ML-r2SCAN+rVV10 predicts that monoclinic Cs2NbSeS2 (C2/m, monoclinic) (T/K = 300) has a median mean free path Λ of thermal energy carriers of 7.9 nm.
ML-r2SCAN+U gives Ti5Mn2Sn2H4O16 (Cm) (at 300 K) a median mean free path Λ of thermal energy carriers of 57 nm.
ML-r2SCAN meta-GGA predicts that rhombohedral Ti2FeRuSb2 (R3m, rhombohedral) (T/K = 300) has a median mean free path Λ of thermal energy carriers of 76 nm.
ML-r2SCAN+rVV10 predicts that cubic Sr3PbSe4 (Pm-3m, cubic) (T/K = 300) has a median mean free path Λ of thermal energy carriers of 13.5 nm.
ML-r2SCAN meta-GGA gives orthorhombic Al4Te3Se3 (Imm2, orthorhombic) (T/K = 300) a median mean free path Λ of thermal energy carriers of 53 nm.
ML-r2SCAN meta-GGA gives tetragonal Zr4O5N2 (I4cm, tetragonal) (T/K = 300) a median mean free path Λ of thermal energy carriers of 78 nm.
ML-r2SCAN+rVV10 gives InAl4Sb5 (I-4) (at 300 K) a median mean free path Λ of thermal energy carriers of 437 nm.
ML-r2SCAN+rVV10 gives Ac4N2Te3 (Pnma) (at 300 K) a median mean free path Λ of thermal energy carriers of 17.0 nm.
ML-r2SCAN meta-GGA gives monoclinic BaRuTeO6 (P21/c, monoclinic) (T/K = 300) a median mean free path Λ of thermal energy carriers of 21.6 nm.
ML-r2SCAN meta-GGA predicts that orthorhombic LiNb3AlGa2Cu2Ir3 (Pmm2, orthorhombic) (T/K = 300) has a median mean free path Λ of thermal energy carriers of 41 nm.
ML-r2SCAN meta-GGA gives monoclinic TaNb2N5 (C2/m, monoclinic) (T/K = 300) a median mean free path Λ of thermal energy carriers of 51 nm.
ML-r2SCAN meta-GGA predicts that monoclinic ScMoN3 (P21/m, monoclinic) (T/K = 300) has a median mean free path Λ of thermal energy carriers of 58 nm.